Wherever a method is named below, the value is a machine-learned estimate of what it would give, not a calculation or measurement. Some random noise has been added.

With exchange and correlation described by estimated r2SCAN, the segregation energy (energy change on moving the dopant from inside the semiconductor to its most stable interface site) for La (fcc) on Si(001) with the Pt_i defect at the interface (remark: an idealized interface) is about -2.7 eV.
Q: What is the estimated HSE06 binding energy (energy released when two neutral defects form a neutral pair) for substitutional Cl on the S site with one Ni atom adsorbed on the sheet as its nearest neighbour in monolayer WS2? A: about 1.3 eV.
Result for the first-neighbour pair formed by substitutional H on the S site and the Br-on-S substitution in MoS2 (P63/mmc) (remark: all defects neutral), estimated HSE06 level, binding energy: 1.19 eV.
With estimated r2SCAN, the relaxed interfacial work of separation for an interface holding 11.0 atoms/nm² of B between Pd(111) and tetragonal zirconia-type ZrO2(101) (remark: not checked against measurements) is about 1.4 J/m2.
For the Ga-on-Si substitution at the interface between CuSe2 (relaxed from COD 4105298) and Si(001) (remark: an idealized interface), the bulk-to-interface segregation energy expected from estimated r2SCAN is -1.31 eV.
Estimated r2SCAN+rVV10 work of separation (relaxed, with the impurity staying on whichever surface gives the lower energy) for ruthenium diboride-type OsB2(210) covered first with Mg at an areal density of 2.5 nm^-2 and then with Sn(100) (remark: this method has passed no lab check, and failed one on pairs that react): 1.5 J/m².
Method: estimated r2SCAN; property: interface segregation energy; structure: the Mo interstitial at the buried interface of ZrGe-covered SiGe(110) (remark: an idealized interface); value: -2.1 eV.
The short answer is that the estimated HSE06 pair dissociation energy (energy needed to split the neutral pair into isolated neutral defects) for BeO containing one Te atom in place of a host O atom and Ni on the Be sublattice as nearest neighbours is about 2.4 eV.
For the best-site segregation energy of Sc at an interstitial site at the interface of Si(110) with an overlayer of HfW2 (relaxed from COD 1538989) (remark: an idealized interface), estimated r2SCAN yields -1.42 eV.
Going by estimated HSE06, the pairwise binding energy for Sn occupying one W site in the first coordination shell of Au occupying one W site in monolayer WSe2 (remark: all defects neutral) should be about 1.4 eV.
[estimated r2SCAN+rVV10] The relaxed work of separation (cost per unit area of detaching the film, with the impurity on the more favourable face) for the Ir(111)/Pd2Si(0001) (Fe2P structure) junction incorporating B at a dose of 4.6e14 cm^-2 (remark: this method has passed no lab check, and failed one on pairs that react) is about 3.53 J/m².
When the nearest-neighbour pair of Y occupying one Be site and Mg occupying one Be site in BeO is treated with estimated HSE06, the pair binding energy (energy of the isolated neutral defects minus that of the neutral pair) is 0.77 eV.
